Ir1 La2 Rh3 [R$\bar{3}$m, rhombohedral] | ML-r2SCAN | RMS Fermi velocity 4.5 ×10⁵ m/s
Au7 Ca1 Ga4 Y5 [P$\bar{3}$, trigonal] | ML-r2SCAN | RMS Fermi velocity 4.0 ×10⁵ m/s